Properties predicted by machine learning for possibly hypothetical materials

At the ML-DFT (r2SCAN) level, a single Sc ↔ Ho site swap in HoScReOs₃ in R3m, #160 (charge: 0) shows a ΔE for site exchange of a nearby atom pair of -0.15 eV.

At the ML-r²SCAN+rVV10 level, a single Rb ↔ Ra site swap in RbRa₂Br₅ in I4/mcm, #140 (charge: 0) shows a ΔE for site exchange of a nearby atom pair of 0.44 eV.

At the ML-DFT (r2SCAN) level, a single Al ↔ Si site swap in SrAl₂Si₂ in P3̄m1, #164 (charge: 0) shows a ΔE for site exchange of a nearby atom pair of 1.88 eV.

According to ML-DFT (r2SCAN), a single As ↔ Rh site swap in rhodium diarsenide (RhAs₂) in Pa3̄, #205 (charge: 0) has a ΔE for site exchange of a nearby atom pair of 3.56 eV.

According to ML-DFT (r2SCAN), a single Ti ↔ Ba site swap in dibarium titanate (Ba₂TiO₄) in P4₂/ncm, #138 (charge: 0) has a ΔE for site exchange of a nearby atom pair of 5.61 eV.

According to ML-DFT (r2SCAN), a single Nb ↔ Co site swap in Mn₃Nb₄Fe₂Co₃O₁₈ in Cc, #9 (charge: 0) has a ΔE for site exchange of a nearby atom pair of 1.26 eV.

According to ML-DFT (r2SCAN), a single Ni ↔ Si site swap in TlPb₆NiSbSi₆O₂₁ in R3̄, #148 (charge: 0) has a ΔE for site exchange of a nearby atom pair of 2.35 eV.

According to ML-DFT (r2SCAN), Y and Mg on each other's sites in Y2MgIrO6 in R3 (charge: 0) has a ΔE for site exchange of a nearby atom pair of 0.79 eV.

At the ML-DFT (r2SCAN) level, Pd and Ir on each other's sites in SrIrPdGa2 in P4/nmm (charge: 0) shows a ΔE for site exchange of a nearby atom pair of 0.07 eV.

According to ML-DFT (r2SCAN), Ge and Ir on each other's sites in Er4Ir7Ge6 in Im-3m (charge: 0) has a ΔE for site exchange of a nearby atom pair of 2.60 eV.

At the ML-DFT (r2SCAN) level, a single C ↔ Co site swap in CeCoC₂ in Cc, #9 (charge: 0) shows a ΔE for site exchange of a nearby atom pair of 3.16 eV.

According to ML-r²SCAN+rVV10, a single H ↔ O site swap in C₄H₈Cl₃NO in Cc, #9 (charge: 0) has a ΔE for site exchange of a nearby atom pair of 1.69 eV.